Machine-learning estimates for known or invented materials (not calculations).

Compound  Theory  Valence band offset ΔEv (positive if lower in the substrate) [eV]
rhombohedral CaCN2(01-12)/c-BN(110) heterostructure  ML-r2SCAN+rVV10 with HSE06 band edges  0.13